a-SiO₂/a-HfO₂ interface with Al–Mg oxide interlayer (cation ratio 50:50)
functional: ML-r2SCAN meta-GGA
remark: a learned potential made the glass; this method failed a lab check; the HfO2 is largely crystalline
threshold-voltage change (ΔVTH): -0.129 V

a-SiO₂/a-HfO₂ interface with C–Ti oxide interlayer (cation ratio 50:50)
functional: ML-r2SCAN meta-GGA
remark: a learned potential made the glass; this method failed a lab check; the HfO2 is largely crystalline
threshold-voltage change (ΔVTH): -0.274 V

a-SiO₂/a-HfO₂ interface with Ag–Ca oxide interlayer (cation ratio 50:50)
functional: ML-r2SCAN meta-GGA
remark: a learned potential made the glass; this method failed a lab check; the HfO2 is largely crystalline
threshold-voltage change (ΔVTH): -1.032 V

a-SiO₂/a-HfO₂ interface with Ba–Na oxide interlayer (cation ratio 75:25)
functional: ML-r2SCAN meta-GGA
remark: a learned potential made the glass; this method failed a lab check; the HfO2 is largely crystalline
threshold-voltage change (ΔVTH): -1.452 V